Predictions of a model fitted to DFT for materials that may not exist (not calculations).

tetragonal HfO2(100) grown on tetragonal AlInP2(100) [zincblende (110)] by ML-r2SCAN+rVV10 with HSE06 band edges => VBM of HfO2 relative to AlInP2 -3.48 eV